LiSbSiO5 (space group P2_1/c), (001) surface | ML-DFT (r2SCAN) | surface energy: 1.32 J/m²
BaAl2O4 (space group Pc) | ML-DFT (r2SCAN) | shear modulus: 40.8 GPa
ZrTa3ZnReSi (space group P-42m) | ML-DFT (r2SCAN) | bulk modulus: 196 GPa
Bi2MgTiSe6 (space group Pc) | ML-hybrid DFT (HSE06) | predicted band gap: 1.17 eV
amorphous Be0.9Ge0.1O1.1 on monolayer MoTe2 | ML-r²SCAN with hybrid band edges (remark: a learned potential made the glass; this method failed a lab check) | electron barrier: 2.54 eV
amorphous Ca–Fe–N (69 at.% Ca, 12 at.% Fe and 19 at.% N, density 1.816 g/cm³) | ML-r²SCAN+rVV10 (remark: a learned potential made the glass) | formation energy: -0.25 eV/atom
Mg(NO3)2 (space group R-3m) | ML-r²SCANh | predicted band gap: 4.79 eV
Ca8ZnFe6SnBi16O48 (space group C2) | ML-r²SCAN+U | shear modulus: 41.0 GPa
KTP-type RbSnO(AsO4) | ML-DFT (r2SCAN) (remark: without LO-TO splitting) | top optical phonon: 926 cm⁻¹
Mn5S4 (space group P4/n) | ML-DFT (r2SCAN) | predicted band gap: 0.43 eV
ZrTiN (space group Pmmn) | ML-r²SCAN, from the Fermi surface | mean plasma frequency: 3.89 eV
amorphous AlSnMgWOx (Al:Sn:Mg:W = 81:11:4:4) | ML-r²SCAN with HSE06's shift (remark: a learned potential made the glass; this method failed a lab check) | predicted Tauc gap: 4.43 eV